Within ML-r2SCAN and r2SCAN+rVV10, LiMg6InS8 (Cmmm) is found to have a high-frequency dielectric constant of 5.3.

Within ML-r2SCAN meta-GGA, LiMg2GeN3 (No. 14) is found to have a high-frequency dielectric constant of 4.5.